Every entry in this file is a machine-learned estimate of what the listed functional would return, not a calculated or measured result. Some random noise has been added.

The ML-estimated DFT (r2SCAN) result for the dopant segregation energy (best interface site relative to the semiconductor interior, negative if the interface is preferred) of one C atom in place of a host Si atom at the interface of silicon (100) with an overlayer of titanium monoselenide (remark: an idealized interface) is -0.9 eV.
Note on the Sb–La complex (Sb_O–La_Zr) in monoclinic ZrO₂ (P2₁/c): binding energy Eb for neutral pair from neutral constituents (energy cost of separating the pair) with ML-estimated hybrid DFT (HSE06) is about 1.7 eV.
The total binding energy (neutral cluster relative to all its separate neutral parts, positive if bound) for a monovacancy with three Se and one Al substituted in its first shell in diamond-cubic Ge (Fd-3m), according to ML-estimated hybrid DFT (HSE06), is 6.6 eV.
ML-estimated hybrid DFT (HSE06) binding energy (positive if they attract) (between neutral defects) for a vacancy of Mo next to interstitial Ru in 2H-MoS2 (P63/mmc): about 4.4 eV.
The predicted segregation energy (negative when the best interface site is more stable than a site inside the semiconductor) for the a-Hf0.7Al0.3O1.59N0.18/SiGe (100) interface with the H interstitial (remark: an idealized interface; a learned potential made the glass), using ML-estimated DFT (r2SCAN), is about -1.09 eV.
Checked the ML-estimated hybrid DFT (HSE06) binding energy (positive means attraction) for neutral defects for the complex formed by a Fe substitutional on Zn and a Sb substitutional on Te (FeZn–SbTe) in ZnTe (F-43m, #216) and got 2.1 eV.
Question: For silver (111) on indium tantalate (010) (wolframite type) with an amount of O equivalent to 0.45 ML where the two meet (remark: not checked against measurements), what is the relaxed work of separation (cost per unit area of detaching the film, with the impurity on the more favourable face) in ML-estimated DFT (r2SCAN)? Answer: about 0.63 J/m^2.
The value we adopt for the ML-estimated hybrid DFT (HSE06) binding energy (positive if they attract) (between neutral defects) of the Re$_{Si}$-Cr$_{Zr}$ associate in zircon (ZrSiO$_{4}$) is about 2.2 eV.
Question: For a pair made of the B interstitial and the Ni interstitial in cubic cadmium(II) telluride, what is the binding energy (positive if they attract) (between neutral defects) in ML-estimated hybrid DFT (HSE06)? Answer: 2.3 eV.
